Estimates, from a fitted model

Sample: Al0.92In0.08N. Known ML-estimated zero-frequency dielectric constant: 11.6.